Surrogate-model predictions

Task: estimate the estimated r2SCAN+rVV10 result for a MgCu2 (111) (Fd-3m)/Y2C (0001) (R-3m) stack.
Answer: work of separation W_sep 2.9 J m⁻²

Q: What does estimated r2SCAN+rVV10 give for a MoS2 (0001) (P63/mmc)/CdS (0001)A (P63mc) stack?
A: The work of separation W_sep is 0.3 J m⁻².

Task: estimate the estimated r2SCAN+rVV10 result for a HfB2 (11-20) (P6/mmm)/NbPd3 (001) (I4/mmm) stack.
Answer: work of separation W_sep 4.7 J m⁻²

Task: estimate the estimated r2SCAN+rVV10 result for an Ag2GeS3 (100) (Cmc21)/CdSe (10-10) (P63mc) stack.
Answer: work of separation W_sep 0.4 J m⁻²

Q: What does estimated r2SCAN+rVV10 give for a ScSi (111) (Cmcm)/Nb (100) (Im-3m) stack?
A: The work of separation W_sep is 3.2 J m⁻².

Q: What does estimated r2SCAN+rVV10 give for a Sn (101) (I41/amd)/BAs (111)B (F-43m) stack (remark: this method failed a lab check: work of separation)?
A: The work of separation W_sep is 1.6 J m⁻².

Task: estimate the estimated r2SCAN+rVV10 result for a Ni (001) coating on spinel-type MgAl2O4 (001) (remark: this method failed a lab check: a work of adhesion's change between two substrates).
Answer: work of separation W_sep 1.2 J m⁻²

Task: estimate the estimated r2SCAN+rVV10 result for a La (111) coating on Ca-ended orthorhombic perovskite-type CaSnO3 (010) (remark: this method failed a lab check: a work of adhesion's change between two substrates).
Answer: work of separation W_sep 1.5 J m⁻²

Q: What does estimated r2SCAN+rVV10 give for a NbGa3 (101) (I4/mmm)/Au (110) (Fm-3m) stack?
A: The work of separation W_sep is 2.7 J m⁻².

Task: estimate the estimated r2SCAN+rVV10 result for a LuMg (100) (Pm-3m)/Ir2Si (001) (Pnma) stack.
Answer: work of separation W_sep 4.4 J m⁻²

Task: estimate the estimated r2SCAN+rVV10 result for a TiSe (10-10) (P63/mmc)/Ti5Se4 (100) (I4/m) stack.
Answer: work of separation W_sep 1.1 J m⁻²

Task: estimate the estimated r2SCAN+rVV10 result for a Co2AlSi2 (0001) (P-3m1)/ZnSe (111)A (F-43m) stack (remark: this method failed a lab check: work of separation).
Answer: work of separation W_sep 1 J m⁻²

Q: What does estimated r2SCAN+rVV10 give for P63/mcm Zr5Si3(10-10) on Pnma CaTiO3(001) (remark: this method failed a lab check: work of separation)?
A: The work of separation W_sep is 2.3 J m⁻².

Task: estimate the estimated r2SCAN+rVV10 result for a RuO2 (101) (P42/mnm)/Co (111) (Fm-3m) stack.
Answer: work of separation W_sep 3 J m⁻²

Task: estimate the estimated r2SCAN+rVV10 result for a Nb3Sn (111) (Pm-3n)/Tb2O2Te (101) (I4/mmm) stack (remark: this method failed a lab check: work of separation).
Answer: work of separation W_sep 1.9 J m⁻²

Task: estimate the estimated r2SCAN+rVV10 result for P63/mmc Nd(0001) on R-3m KLaTe2(0001) (remark: this method failed a lab check: work of separation).
Answer: work of separation W_sep 0.2 J m⁻²